HoMg(110)/Ba3P2O8(01-15), fit 2; ML-r²SCAN+rVV10 with HSE06 band edges (remark: this method failed a lab check; 4f levels left out); n-type SBH 1.7 eV
MgCu2(111)/CaO(100); ML-r²SCAN+rVV10 with HSE06 band edges (remark: this method failed a lab check); n-type SBH 1.8 eV
Dy(0001)/hexagonal MoS2(0001); ML-r²SCAN+rVV10 with HSE06 band edges (remark: this method failed a lab check; 4f levels left out); n-type SBH 0.5 eV
Fm-3m Co2FeGa(110) on F-43m TiPtGe(110); ML-r²SCAN+rVV10 with HSE06 band edges (remark: this method failed a lab check); n-type SBH 0.9 eV
Cu(111)/MgGeAs2(100); ML-r²SCAN+rVV10 with HSE06 band edges (remark: this method failed a lab check); n-type SBH 0.9 eV
V(110)/BaSnO3(110), fit 3; ML-r²SCAN+rVV10 with HSE06 band edges (remark: this method failed a lab check); n-type SBH -0.8 eV
Ti3AlN(110)/B6P(01-12); ML-r²SCAN+rVV10 with HSE06 band edges (remark: this method failed a lab check); n-type SBH 1.1 eV
P63/mmc AuSn(10-11) on I4/mmm Ba2HfS4(110); ML-r²SCAN+rVV10 with HSE06 band edges (remark: this method failed a lab check); n-type SBH -0.1 eV
Nb(110)/TlI(001); ML-r²SCAN+rVV10 with HSE06 band edges (remark: this method failed a lab check); n-type SBH 0.5 eV
PrCd(100)/Se(10-10); ML-r²SCAN+rVV10 with HSE06 band edges (remark: this method failed a lab check; 4f levels left out); n-type SBH 1.0 eV
NbP(001)/RuIn3(100); ML-r²SCAN+rVV10 with HSE06 band edges (remark: this method failed a lab check); n-type SBH 0.2 eV
Dy(10-10)/CaSc2O4(001); ML-r²SCAN+rVV10 with HSE06 band edges (remark: this method failed a lab check; 4f levels left out); n-type SBH 0.7 eV
Cu(100)/Ga2AsP(100) [zincblende (110)], fit 2; ML-r²SCAN+rVV10 with HSE06 band edges (remark: this method failed a lab check); n-type SBH 1.0 eV
TiAlN2(001) [rock salt (100)]/hexagonal GaN(11-20); ML-r²SCAN+rVV10 with HSE06 band edges (remark: this method failed a lab check); n-type SBH 0.7 eV
cubic TaN(100)/ScAlN2(100) [wurtzite (11-20)]; ML-r²SCAN+rVV10 with HSE06 band edges (remark: this method failed a lab check); n-type SBH 1.6 eV
TiSe2(0001)/AlP(110); ML-r²SCAN+rVV10 with HSE06 band edges (remark: this method failed a lab check); n-type SBH 1.2 eV
Ti2C(100)/perovskite CaSnO3(010); ML-r²SCAN+rVV10 with HSE06 band edges (remark: this method failed a lab check); n-type SBH 0.4 eV
Pm-3m VRh3(100) on F-43m NbFeSb(100); ML-r²SCAN+rVV10 with HSE06 band edges (remark: this method failed a lab check); n-type SBH 0.5 eV
Pm-3m HoTl(110) on Pm-3m BaSnO3(110), fit 2; ML-r²SCAN+rVV10 with HSE06 band edges (remark: this method failed a lab check; 4f levels left out); n-type SBH -0.8 eV
Pbcn W2C(101) on Pmn21 Cu2MgSiS4(010); ML-r²SCAN+rVV10 with HSE06 band edges (remark: this method failed a lab check); n-type SBH 1.7 eV
In(101)/LiNbO3(11-20); ML-r²SCAN+rVV10 with HSE06 band edges (remark: this method failed a lab check); n-type SBH 0.5 eV
Pnma SrNbO3(101) on P63/mmc Zr2N2S(0001); ML-r²SCAN+rVV10 with HSE06 band edges (remark: this method failed a lab check); n-type SBH -0.2 eV
SiTe2(0001)/GaGeTe(0001); ML-r²SCAN+rVV10 with HSE06 band edges (remark: this method failed a lab check); n-type SBH 0.9 eV
NiAl(110)/ZnSnAs2(110); ML-r²SCAN+rVV10 with HSE06 band edges (remark: this method failed a lab check); n-type SBH 0.0 eV
bcc W(111)/InGa3N4(010) [wurtzite (11-20)]; ML-r²SCAN+rVV10 with HSE06 band edges (remark: this method failed a lab check); n-type SBH 0.2 eV
Zr3AlN(021)/Mg2V2O7(001); ML-r²SCAN+rVV10 with HSE06 band edges (remark: this method failed a lab check); n-type SBH 0.4 eV
P63/mmc Lu(0001) on R-3c Al2O3(01-12); ML-r²SCAN+rVV10 with HSE06 band edges (remark: this method failed a lab check); n-type SBH 3.0 eV
Pm-3m SmRh(111) on Pnma Sb2Se3(100); ML-r²SCAN+rVV10 with HSE06 band edges (remark: this method failed a lab check; 4f levels left out); n-type SBH 0.5 eV
NiAl(110)/ZnWO4(010), fit 4; ML-r²SCAN+rVV10 with HSE06 band edges (remark: this method failed a lab check); n-type SBH 0.3 eV
NdGa2(10-12)/NaI(110); ML-r²SCAN+rVV10 with HSE06 band edges (remark: this method failed a lab check; 4f levels left out); n-type SBH 1.1 eV
YIr2(111)/tetragonal ZrO2(101); ML-r²SCAN+rVV10 with HSE06 band edges (remark: this method failed a lab check); n-type SBH 1.6 eV
Pm-3m TbMg(100) on P-4m2 AlInAs2(100) [zincblende (110)]; ML-r²SCAN+rVV10 with HSE06 band edges (remark: this method failed a lab check; 4f levels left out); n-type SBH 0.6 eV